formula & method & remark & result \\
\hline
tantalum(110)/1L-WSSe (S side down) contact & ML-r²SCAN+rVV10 & - & unrelaxed W$_{sep}$ 1.81 J/m² \\
amorphous Si$_{0.56}$Sc$_{0.44}$O$_{1.166}$N$_{0.41}$ & ML-r²SCAN & a learned potential made the glass & predicted E$_{g}$ (with band tails) 3.26 eV \\